Estimates for ideal, clean interfaces

formula, method, remark, work of separation W_sep [J/m^2]
orthorhombic Cu3Al(021) on top of hexagonal C(0001), ML-estimated r2SCAN+rVV10, -, 0.37
tetragonal IrO2(100) on top of cubic Al(110), ML-estimated r2SCAN+rVV10, -, 4.54
orthorhombic ZrPtGe(001) on top of orthorhombic Pd7Se4(010), ML-estimated r2SCAN+rVV10, -, 2.82
hexagonal Co(0001) on top of orthorhombic NiB(010), ML-estimated r2SCAN+rVV10, -, 3.7
orthorhombic TiSi(210) on top of cubic LiTl(100), ML-estimated r2SCAN+rVV10, -, 1.47
cubic TaN(100) on top of orthorhombic NiSi(001), ML-estimated r2SCAN+rVV10, -, 2.34
P4/mbm Nb3B2(100) on P4/nmm BiOI(001), ML-estimated r2SCAN+rVV10, this method failed a lab check: work of separation, 1.01
rhombohedral Ti5Al2C3(0001) on top of cubic InSb(111)A, ML-estimated r2SCAN+rVV10, this method failed a lab check: work of separation, 2.91
tetragonal Pd4S(001) on top of tetragonal CaO2(001), ML-estimated r2SCAN+rVV10, this method failed a lab check: work of separation, 1.07
cubic ErMg(100) on top of trigonal Hf2N2S(0001), ML-estimated r2SCAN+rVV10, this method failed a lab check: work of separation, 2.56
cubic Cu(100) on top of hexagonal PbI2(0001), ML-estimated r2SCAN+rVV10, this method failed a lab check: work of separation, 0.43
P63/mmc PdTe(10-10) on Pmc21 InGaN2(010) [wurtzite (10-10)], ML-estimated r2SCAN+rVV10, this method failed a lab check: work of separation, 1.27
cubic PrB6(111) on top of hexagonal TaGe2(0001), ML-estimated r2SCAN+rVV10, -, 2.26
cubic HgF2(100) on top of tetragonal Cu2CdSnS4(001), ML-estimated r2SCAN+rVV10, -, 0.74
I4/mmm WSi2(101) on P-3m1 SrMg2Sb2(0001), ML-estimated r2SCAN+rVV10, this method failed a lab check: work of separation, 1.37
rhombohedral Ni3S2(01-12) on top of rhombohedral CsICl2(01-12), ML-estimated r2SCAN+rVV10, this method failed a lab check: work of separation, 1.48
P-3m1 Ni2In3(10-10) on Pm-3m YPt3(111), ML-estimated r2SCAN+rVV10, -, 2.77
tetragonal FePt(100) on top of rhombohedral RbHoSe2(0001), ML-estimated r2SCAN+rVV10, this method failed a lab check: work of separation, 0.46
R32 Ni3S2(10-11) on Fd-3m CoCr2O4(100), ML-estimated r2SCAN+rVV10, this method failed a lab check: work of separation, 1.39
hexagonal Nb2AlC(10-10) on top of hexagonal Ti2GaC(10-10), ML-estimated r2SCAN+rVV10, -, 4.81
orthorhombic NiGe(001) on top of hexagonal Nb3Se4(10-10), ML-estimated r2SCAN+rVV10, -, 1.53
Cu(111) on TiSi(210), ML-estimated r2SCAN+rVV10, "this method has passed no lab check, and failed one on pairs that react", 2.88
Pm-3m Fe4N(111) on Im-3m Ta(110), ML-estimated r2SCAN+rVV10, -, 4.84
hexagonal PdTe(10-10) on top of orthorhombic SrZnO2(100), ML-estimated r2SCAN+rVV10, this method failed a lab check: work of separation, 0.54
tetragonal Bi2O2Se(112) on top of triclinic CaGe2O5(100), ML-estimated r2SCAN+rVV10, -, 0.87
hexagonal WC(11-20) on top of hexagonal Tb(0001), ML-estimated r2SCAN+rVV10, -, 4.17
orthorhombic PtSi(011) on top of orthorhombic BaPdS2(010), ML-estimated r2SCAN+rVV10, this method failed a lab check: work of separation, 1.59
orthorhombic ScGe2(010) on top of cubic NbC(100), ML-estimated r2SCAN+rVV10, -, 1.89
P-43m Cu3TaTe4(110) on Fm-3m Li3Sb(110), ML-estimated r2SCAN+rVV10, -, 0.89
cubic Co(100) on top of hexagonal Tc(0001), ML-estimated r2SCAN+rVV10, -, 5.18
tetragonal CuAl2(101) on top of orthorhombic ScSi(010), ML-estimated r2SCAN+rVV10, -, 2.04
cubic Pb(111) on top of cubic InSb(110), ML-estimated r2SCAN+rVV10, this method failed a lab check: work of separation, 0.67